Machine-learning estimates, not calculations

We ran ML-predicted r2SCAN+rVV10 on Fd-3m HfMo2(110) on Fm-3m ScB12(100) and found that its work of separation W_sep is 5.4 J/m^2.
We ran ML-predicted r2SCAN+rVV10 on hexagonal TiSe(10-10) grown on hexagonal Mg(10-10) and found that its work of separation W_sep is 0.9 J/m^2.